{"formula": "single-layer ZrNCl contacted by Pt (110)", "xc": "ML-r2SCAN+rVV10", "work of adhesion W_adh for rigid separation [J/m²]": 0.6}
{"formula": "monolayer ZrSe2 on VTe2", "xc": "ML-r2SCAN+rVV10", "work of adhesion W_adh for rigid separation [J/m²]": 0.3}
{"formula": "single-layer PdSe2 contacted by CoSi2 (111)", "xc": "ML-r2SCAN+rVV10", "work of adhesion W_adh for rigid separation [J/m²]": 2.1}
{"formula": "single-layer GaS contacted by ZrTe2", "xc": "ML-r2SCAN+rVV10", "work of adhesion W_adh for rigid separation [J/m²]": 0.2}
{"formula": "single-layer ZrS2 contacted by RuAl (110)", "xc": "ML-r2SCAN+rVV10", "work of adhesion W_adh for rigid separation [J/m²]": 2.0}
{"formula": "single-layer GeSe contacted by PdBi2", "xc": "ML-r2SCAN+rVV10", "work of adhesion W_adh for rigid separation [J/m²]": 0.4}
{"formula": "monolayer MoSi2N4 on Pt(111)", "xc": "ML-r2SCAN+rVV10", "work of adhesion W_adh for rigid separation [J/m²]": 0.5}
{"formula": "single-layer PdSe2 contacted by Nb2CS2", "xc": "ML-r2SCAN+rVV10", "work of adhesion W_adh for rigid separation [J/m²]": 0.3}
{"formula": "single-layer MoSe2 contacted by TiN (110)", "xc": "ML-r2SCAN+rVV10", "work of adhesion W_adh for rigid separation [J/m²]": 1.2}
{"formula": "single-layer ZrNCl contacted by CoSi2 (110)", "xc": "ML-r2SCAN+rVV10", "work of adhesion W_adh for rigid separation [J/m²]": 0.3}
{"formula": "single-layer MoS2 contacted by PdTe2", "xc": "ML-r2SCAN+rVV10", "work of adhesion W_adh for rigid separation [J/m²]": 0.3}
{"formula": "single-layer SnSe2 contacted by Mo (110)", "xc": "ML-r2SCAN+rVV10", "work of adhesion W_adh for rigid separation [J/m²]": 6.4}
{"formula": "single-layer PtTe2 contacted by 1T-TaS2", "xc": "ML-r2SCAN+rVV10", "work of adhesion W_adh for rigid separation [J/m²]": 0.3}
{"formula": "single-layer ZrNCl contacted by RhTe2", "xc": "ML-r2SCAN+rVV10", "work of adhesion W_adh for rigid separation [J/m²]": 0.2}
{"formula": "monolayer PbI2 on ZrN(100)", "xc": "ML-r2SCAN+rVV10", "work of adhesion W_adh for rigid separation [J/m²]": 1.5}
{"formula": "monolayer HfSe2 on Pd(111)", "xc": "ML-r2SCAN+rVV10", "work of adhesion W_adh for rigid separation [J/m²]": 1.2}
{"formula": "single-layer SnSe contacted by TiN (110)", "xc": "ML-r2SCAN+rVV10", "work of adhesion W_adh for rigid separation [J/m²]": 3.1}
{"formula": "monolayer PbI2 on 1T-TaSe2", "xc": "ML-r2SCAN+rVV10", "work of adhesion W_adh for rigid separation [J/m²]": 0.2}
{"formula": "monolayer SnSe on ZrSiTe", "xc": "ML-r2SCAN+rVV10", "work of adhesion W_adh for rigid separation [J/m²]": 0.4}
{"formula": "single-layer PtSe2 contacted by Sn (101)", "xc": "ML-r2SCAN+rVV10", "work of adhesion W_adh for rigid separation [J/m²]": 0.5}
{"formula": "single-layer GaS contacted by As (0001)", "xc": "ML-r2SCAN+rVV10", "work of adhesion W_adh for rigid separation [J/m²]": 0.2}
{"formula": "single-layer SnO contacted by TiTe2", "xc": "ML-r2SCAN+rVV10", "work of adhesion W_adh for rigid separation [J/m²]": 0.2}
{"formula": "single-layer WSSe (Se side down) contacted by TiC (100)", "xc": "ML-r2SCAN+rVV10", "work of adhesion W_adh for rigid separation [J/m²]": 0.4}
{"formula": "single-layer SnS2 contacted by Tl (0001)", "xc": "ML-r2SCAN+rVV10", "work of adhesion W_adh for rigid separation [J/m²]": 0.6}
{"formula": "monolayer PbI2 on Mg(10-10)", "xc": "ML-r2SCAN+rVV10", "work of adhesion W_adh for rigid separation [J/m²]": 0.2}
{"formula": "single-layer MoSSe (Se side down) contacted by Nb2CS2", "xc": "ML-r2SCAN+rVV10", "work of adhesion W_adh for rigid separation [J/m²]": 0.4}
{"formula": "monolayer SnS2 on Y(0001)", "xc": "ML-r2SCAN+rVV10", "work of adhesion W_adh for rigid separation [J/m²]": 8.7}
{"formula": "single-layer PbI2 contacted by Ni (100)", "xc": "ML-r2SCAN+rVV10", "work of adhesion W_adh for rigid separation [J/m²]": 1.8}
{"formula": "single-layer GaTe contacted by Nb2CS2", "xc": "ML-r2SCAN+rVV10", "work of adhesion W_adh for rigid separation [J/m²]": 0.3}
{"formula": "single-layer SnSe2 contacted by Pt (111)", "xc": "ML-r2SCAN+rVV10", "work of adhesion W_adh for rigid separation [J/m²]": 1.9}
{"formula": "single-layer BiOI contacted by TaS2", "xc": "ML-r2SCAN+rVV10", "work of adhesion W_adh for rigid separation [J/m²]": 0.2}
{"formula": "single-layer GaTe contacted by Ni (100)", "xc": "ML-r2SCAN+rVV10", "work of adhesion W_adh for rigid separation [J/m²]": 1.4}